{"compound": "a-SiO2/(Yb,Be)O_x/a-HfO2 (Yb:Be = 75:25 in the interlayer)", "method": "ML-r2SCAN", "remark": "a learned potential made the glass; this method failed a lab check; the HfO2 is largely crystalline", "V_th shift [V]": -0.227}
{"compound": "a-SiO2/(Li,W)O_x/a-HfO2 (Li:W = 75:25 in the interlayer)", "method": "ML-r2SCAN", "remark": "a learned potential made the glass; this method failed a lab check; the HfO2 is largely crystalline", "V_th shift [V]": -0.804}
{"compound": "a-SiO2/(Te,Ta)O_x/a-HfO2 (Te:Ta = 50:50 in the interlayer)", "method": "ML-r2SCAN", "remark": "a learned potential made the glass; this method failed a lab check; the HfO2 is largely crystalline", "V_th shift [V]": -0.691}
{"compound": "a-SiO2/(Lu,Pm)O_x/a-HfO2 (Lu:Pm = 75:25 in the interlayer)", "method": "ML-r2SCAN", "remark": "a learned potential made the glass; this method failed a lab check; the HfO2 is largely crystalline", "V_th shift [V]": -0.315}
{"compound": "amorphous SiO2/HfO2 with an oxide layer of 50% Tl and 50% Po", "method": "ML-r2SCAN", "remark": "a learned potential made the glass; this method failed a lab check; the HfO2 is largely crystalline", "V_th shift [V]": -1.038}
{"compound": "amorphous SiO2/HfO2 with an oxide layer of Ce, at 10.9×10¹⁴ cations/cm²", "method": "ML-r2SCAN", "remark": "a learned potential made the glass; this method failed a lab check; the HfO2 is largely crystalline", "V_th shift [V]": -0.486}
{"compound": "a-SiO2/(Al,Mg)O_x/a-HfO2 (Al:Mg = 50:50 in the interlayer)", "method": "ML-r2SCAN", "remark": "a learned potential made the glass; this method failed a lab check; the HfO2 is largely crystalline", "V_th shift [V]": -0.129}
{"compound": "a-SiO2/(Tm,La)O_x/a-HfO2 (Tm:La = 75:25 in the interlayer)", "method": "ML-r2SCAN", "remark": "a learned potential made the glass; this method failed a lab check; the HfO2 is largely crystalline", "V_th shift [V]": -0.359}